A machine-learned model estimated all of the following values to approximate the stated functional; they are not calculations or measurements. Some random noise has been added.

For the H_O-Mo_In associate in cubic diindium trioxide, the binding energy (positive if they attract) (between neutral defects) at the ML-estimated hybrid DFT (HSE06) level of theory is -1.1 eV.
Density functional theory with ML-estimated hybrid DFT (HSE06) puts the pair binding energy (neutral pair from neutral constituents, positive if bound) for a vacancy of C next to Sb on C's site in C (Fd-3m) at 10.5 eV.
In the ML-estimated r²SCAN+rVV10 description of a film of AgMg(110) on CoSi₂(111) with 6.6e14 atoms/cm² of C at the interface (remark: this method has passed no lab check, and failed one on pairs that react), the relaxed separation energy per unit area is 1.2 J/m^2.
ML-estimated DFT (r2SCAN) | Ru(0001) on LaAlO₃(101̄0) with O at a dose of 1.3e15 cm^-2 where the two meet (remark: not checked against measurements) | relaxed work of separation | 0.8 J/m^2
ML-estimated hybrid DFT (HSE06) predicts the binding energy (positive if they attract) (between neutral defects) for the (H_O + S_O) complex in MgO (#225) to be 0.3 eV.
What does ML-estimated DFT (r2SCAN) give for the segregation energy per atom (most stable interface position minus a position inside the semiconductor) of the Pd_i defect at the junction of Pt and Si(111) (remark: an idealized interface)? -2.8 eV.
In the ML-estimated DFT (r2SCAN) description of an interface holding 1.2e15 atoms/cm² of H between Sb(0001) and C54-type TiSi₂(001) (remark: not checked against measurements), the relaxed separation work is about 0.3 J/m^2.
Q: What is the ML-estimated hybrid DFT (HSE06) binding energy (positive if they attract) (between neutral defects) for an Al–Br defect pair (Al$_{i}$–Br$_{C}$) in cubic diamond (carbon)? A: 0.4 eV.
Question: For the C_Si-Mn_i complex in Si (silicon), what is the E_bind (energy released on pairing) for neutral pair from neutral constituents in ML-estimated hybrid DFT (HSE06)? Answer: 0.8 eV.
Evaluating the pair binding energy (positive means attraction) for neutral pair from neutral constituents for Au on Al's site next to interstitial Nb in wurtzite AlN (P63mc) with ML-estimated hybrid DFT (HSE06) gives about 6.8 eV.
For a system consisting of an overlayer of In(101) on ScPO₄(100) with 1 ML of F at the buried interface (remark: this method failed a lab check: a work of adhesion's change between two substrates), the ML-estimated r²SCAN+rVV10 interfacial work of separation is 0.8 J/m^2.
Within the ML-estimated DFT (r2SCAN) approximation, the segregation energy per atom (most stable interface position minus a position inside the semiconductor) for a single Ru interstitial at the interface of Si(110) with an overlayer of Lu (hcp) (remark: an idealized interface) takes the value about -3.5 eV.
In this work, the capture energy (drop in energy on adding one neutral interstitial to the neutral cluster) for an interstitial C atom bound to a vacancy decorated with four Si on adjacent substitutional sites in diamond-cubic Ge (Fd-3m) at the ML-estimated hybrid DFT (HSE06) level is 5.1 eV.
Turning to Li on In's site next to interstitial Sc in CuAu-I ordered InGaAs2 (P-4m2, an ordered alloy), the ML-estimated hybrid DFT (HSE06) pair binding energy (neutral defects, positive means attraction) amounts to 1.6 eV.
We consider Zn substituting for Ga neighboring Cr in an interstitial position (Zn_Ga–Cr_i) in wurtzite gallium(III) nitride (No. 186), for which the ML-estimated hybrid DFT (HSE06) association energy (neutral pair from neutral constituents, positive = bound) is about 3.6 eV.
Applied to a layer of In(101) on a substrate of Hf-ended SrHfO₃(101) with 3.0 atoms/nm² of O sandwiched between them (remark: this method failed a lab check: a work of adhesion's change between two substrates), ML-estimated r²SCAN+rVV10 gives the relaxed work of adhesion as about 1.3 J/m^2.
The value we adopt for the ML-estimated r²SCAN+rVV10 work of separation of the TiAl(101)/tetragonal zirconia-type HfO₂(101) stack with 13.4 P atoms per square nanometre between the layers (remark: this method failed a lab check: a work of adhesion's change between two substrates) is 0.6 J/m^2.
